Estimates for ideal, clean interfaces

At the surrogate r²SCAN+rVV10 level, I4/mmm HfH2(101) on Pnnm CaBr2(100) (remark: this method failed a lab check: work of separation) shows a W_sep of 0.22 J/m^2.

According to surrogate r²SCAN+rVV10, DyCl3(001) [Cmcm] deposited on SrZrO3(100) [Pm-3m] has a W_sep of 0.45 J/m^2.

According to surrogate r²SCAN+rVV10, I-42d CuInSe2(110) on R3m BaTiO3(11-20) has a W_sep of 1.03 J/m^2.

At the surrogate r²SCAN+rVV10 level, YZn(100) [Pm-3m] deposited on Co2AlSi2(01-11) [P-3m1] shows a W_sep of 2.97 J/m^2.

According to surrogate r²SCAN+rVV10, RuO2(101) [P42/mnm] deposited on NbC(100) [Fm-3m] has a W_sep of 1.62 J/m^2.

According to surrogate r²SCAN+rVV10, P-6m2 ZrTe(10-11) on P42/mnm RuO2(100) has a W_sep of 4.68 J/m^2.

At the surrogate r²SCAN+rVV10 level, Ta2C(01-11) [P-3m1] deposited on Rh2P(110) [Fm-3m] shows a W_sep of 3.86 J/m^2.

According to surrogate r²SCAN+rVV10, Ti3AlN(110) [Pm-3m] deposited on RbTbS2(10-14) [R-3m] (remark: this method failed a lab check: work of separation) has a W_sep of 1.99 J/m^2.